Neither calculated nor measured, every value below is a machine-learned model's estimate of what the named method would find. Some random noise has been added.

If you need the pair binding energy (energy of the isolated neutral defects minus that of the neutral pair) for the Sb_N substitutional defect with the Ga monovacancy as its nearest neighbour in GaN (P63mc), ML-estimated HSE06 gives 6.4 eV.
Evaluating the stepwise interstitial binding energy for a vacant site bordered by two Se in substitutional positions in germanium with interstitial Nb attached (remark: all defects neutral) with ML-estimated HSE06 gives 2.5 eV.
Question: For the nearest-neighbour pair of one H atom in an interstitial position and substitutional Fe on the Zn site in zinc-blende ZnS, what is the binding energy (neutral pair relative to its separate neutral parts, positive if bound) in ML-estimated HSE06? Answer: about 2.29 eV.
Evaluating the segregation energy (energy change on moving the dopant from inside the semiconductor to its most stable interface site) for the Sc5Si3 (Mn5Si3 type)/Ge(001) heterointerface hosting Al occupying one Ge site (remark: an idealized interface) with ML-estimated r2SCAN gives -0.7 eV.
For reference, the ML-estimated r2SCAN best-site segregation energy for a single Mg atom replacing Si at the plane of contact between RhGa and Si(111) (remark: an idealized interface) is about -3.51 eV.
Method: ML-estimated r2SCAN; property: relaxed work of separation; structure: a layer of Pt(111) on a substrate of pseudobrookite-type Ta3N5(110) with N at a coverage of 0.69 ML sandwiched between them (remark: not checked against measurements); value: 0.3 J/m2.
[ML-estimated r2SCAN+rVV10] The work of separation after relaxation for Sn(100) in contact with TiSi(001) (FeB structure) across an interface containing 8.5e14 Cl atoms per square centimetre (remark: this method has passed no lab check, and failed one on pairs that react) is 0.4 J/m2.
When the interface between W(110) and ZrC(001) (rock salt structure) containing 9.0 atoms/nm² of Cl (remark: this method has passed no lab check, and failed one on pairs that react) is treated with ML-estimated r2SCAN+rVV10, the work of separation (relaxed, with the impurity staying on whichever surface gives the lower energy) is 0.8 J/m².
Checked the ML-estimated r2SCAN impurity-modified work of separation for the Ni(111)/Ta-ended tungsten carbide-type TaN(0001) interface after the addition of C at a dose of 1.2e15 cm^-2 (remark: not checked against measurements) and got 5.4 J/m².
The ML-estimated HSE06 functional places the binding energy (drop in energy from two distant neutral defects to one neutral pair) for a pair of adjacent defects in SiGe (F-43m) comprising the B_i defect and substitutional O on the Ge site at 4.1 eV.
For the relaxed separation work (lower of the values for leaving the impurity on the film or on the substrate) of a film of Sn(100) on RuB2(210) (ruthenium diboride structure) with 2.6e14 atoms/cm² of H at the interface (remark: not checked against measurements), ML-estimated r2SCAN yields 1.0 J/m2.
System: the first-neighbour pair formed by an interstitial Ni atom and Bi occupying one Si site in SiGe; functional: ML-estimated HSE06; pair binding strength (energy by which the neutral pair lies below its separate neutral constituents): 0.0 eV.
Checked the ML-estimated HSE06 pair dissociation energy (energy needed to split the neutral pair into isolated neutral defects) for a single P atom replacing Ge and a single B interstitial in adjacent positions in the SiGe (F-43m) lattice and got about 1.5 eV.
ML-estimated r2SCAN | an interstitial Li atom at the interface that Si(110) forms with Y (remark: an idealized interface) | dopant segregation energy | -1.9 eV
Next is C on a host lattice site at an interface site in the Rh2Sb (relaxed from COD 7222905)/Si(001) stack (remark: an idealized interface), where ML-estimated r2SCAN puts the interfacial dopant segregation energy at -0.9 eV.
Our ML-estimated HSE06 estimate of the association energy (energy released on pairing, with all species neutral) for SiGe with an extra N atom between lattice sites sitting right next to one Ca atom in place of a host Si atom is about 1.85 eV.
